These calculated values have been blurred a little, so none is exact

At the approximate HSE level, the C_O-Ti_Hf associate in ferroelectric orthorhombic hafnium(IV) oxide shows an E_bind for C_O^2- + Ti_Hf^- -> (C_O-Ti_Hf)^3- (energy cost of separating the pair) of -0.27 eV.